Estimates from a network trained on simulations for possibly hypothetical materials (not first-principles results)

Calculations on monoclinic Li$_{2}$O$_{25}$U$_{4}$W$_{4}$ (No. 15) with ML-HSE06 yield an ε$_{inf}$ of 3.76. With ML-r2SCAN with HSE06's shift, we obtain for amorphous Si81Cu10Al9 oxynitride with 19% N (remark: a learned potential made the glass; this method failed a lab check) an estimated band gap energy by the Tauc method of 4.78 eV. Calculations on rhombohedral Mg$_{3}$N$_{3}$Y (No. 160) with ML-HSE06 yield an ε$_{inf}$ of 5.48. Calculations on Al on Be's site in BeSiAsP (Cc) with ML-r2SCAN with HSE06 band edges (remark: further charges may be stable) yield a transition level ε(0/+) measured from the VBM of 1.63 eV. With ML-r2SCAN, we obtain for monoclinic BaCa$_{2}$Sr$_{6}$ (No. 12) a formation energy of 0.03 eV atom⁻¹. With ML-r2SCAN, we obtain for orthorhombic CuPPtS$_{2}$ (No. 36) an ε$_{inf}$ of 18.2. With ML-r2SCAN+rVV10, we obtain for glassy Se$_{0.36}$Te$_{0.26}$Al$_{0.23}$Ge$_{0.15}$ (remark: a learned potential made the glass) a formation energy of -0.43 eV atom⁻¹. Calculations on rhombohedral Cd$_{2}$Li$_{6}$O$_{6}$Pb (No. 148) with ML-r2SCAN yield a static dielectric constant κ of 19.8. Calculations on cubic indium antimonide (110) on top of silver tetrafluoroborate (112) [I4/mcm] with ML-r2SCAN+rVV10 (remark: this method failed a lab check) yield a separation work of 0.65 J/m². With ML-r2SCAN, we obtain for GaSbO4 (I41/a) an electron effective mass m* of 0.233 m₀. Calculations on glassy B$_{0.48}$Si$_{0.29}$W$_{0.23}$O$_{1.99}$ with ML-r2SCAN+rVV10 (remark: a learned potential made the glass) yield a formation energy of -2.52 eV atom⁻¹. With ML-r2SCAN, we obtain for the (0001) facet of rhombohedral Cr$_{2}$FrHf$_{9}$S$_{20}$Yb$_{3}$ (No. 166) a workfunction of 2.21 eV. Calculations on the GaSb$_{0.625}$As$_{0.375}$/Cd$_{0.875}$Mg$_{0.125}$S$_{0.3125}$Se$_{0.6875}$ heterojunction, strained to Si$_{0.59}$Ge$_{0.41}$ (001) with ML-HSE06 + SOC (remark: this method failed a lab check) yield a conduction band offset (Cd$_{0.875}$Mg$_{0.125}$S$_{0.3125}$Se$_{0.6875}$ relative to GaAs$_{0.375}$Sb$_{0.625}$) of -0.64 eV. With ML-r2SCAN, we obtain for orthorhombic Al$_{4}$CIrY$_{2}$ (No. 18) a rigidity modulus of 67 GPa. Calculations on Au3Cu on GaSb(110) with ML-r2SCAN yield an interfacial energy of 0.47 J/m². With ML-HSE06, we obtain for Te$_\text{Sb}$ in rhombohedral B$_{2}$BaO$_{7}$Sb$_{2}$ (No. 155) (remark: further charges may be stable) a transition level ε(−/0) measured from the VBM of 3.12 eV.